Estimates, from a fitted model

For each compound: ML-estimated Debye temperature [K]; ML-estimated formation enthalpy [eV/atom]; ML-estimated Young's modulus [GPa]; ML-estimated bulk modulus [GPa]; ML-estimated coefficient of thermal conductivity [W/(cm K)]
Ca3Pd2: 240, -0.60, 50, 45.7, 0.426
Ga1 La1 Sb2: 240, -0.79, 80, 65, 0.085
Ni0.8Rh1.2: 450, 0.01, 280, 234, 0.81
In1 Nb3 S6: 290, -1.14, 90, 64, 0.0279
As12 Ca1 Os4: 350, -0.35, 180, 142, 0.0358
Ag3 Ge7 Mg2 Tm4 Y3: 320, -0.76, 130, 82, 0.0474
Co₀.₈₅Rh₀.₁₅: 430, -0.01, 220, 194, 1.02
Nb5 Ta1: 260, -0.04, 100, 170, 0.439
Er2 P4 S16 Sr3: 260, -1.33, 47, 38.1, 0.0101
Ga1 I1 N2: 220, -0.02, 47, 31.9, 0.055
In4 Sb6 W5: 230, 0.06, 110, 83, 0.083
Cr1 P3 Tb1: 420, -0.87, 170, 120, 0.0387
Au6 Fe6 Y1: 260, -0.11, 140, 147, 0.130
Ge1 Sb1: 220, -0.02, 59, 40.8, 0.175
SrGa₀.₄₃Al₀.₅₇Ge: 280, -0.55, 90, 51, 0.117
Ba4Sb3H8Rh3: 230, -0.66, 62, 43.1, 0.0348